Estimates, from a fitted model

For each compound: ML-estimated Debye temperature [kelvins]; ML-estimated thermal conductivity [W/m·K]; ML-estimated shear modulus [GPa]
Co2.8AgTe0.2 (cobalt silver telluride), 309, 19.9, 49.6
PAsSe, 190, 3.42, 12.4
TiIr2B2 (titanium iridium boride), 335, 11.0, 117
LaV4As12 (lanthanum vanadium arsenide), 383, 2.62, 73
WS0.02Se1.98, 232, 28.5, 37.2
BaF1.3Ag11.7, 205, 45.0, 24.7
H3Zn2VO6, 389, 1.94, 26.1
NaB2C, 824, 21.2, 71
Sr2Cd2As3 (strontium cadmium arsenide), 242, 1.65, 29.7
Er-Zn compound ErZn13, 348, 45.4, 53
Hf0.45Zr2.55NbSn2C2, 371, 21.5, 81
AgB, 348, 48.2, 52
Nb5P2Al (#140), 428, 14.1, 105
La0.7V0.3CoP, 377, 6.6, 64
Ni2GeS4 (#227), 361, 3.63, 37.4
Nd0.04Pr0.96, 152, 8.8, 14.8